Machine-learning estimates, not calculations

crystal; method; ideal work of separation [J m⁻²]
FeP2(010) (Pnnm) on top of HfO2(010) (Pbca); ML-estimated r2SCAN+rVV10; 1.84
CuS(0001) (P63/mmc) on top of NiTe2(0001) (P-3m1); ML-estimated r2SCAN+rVV10; 0.98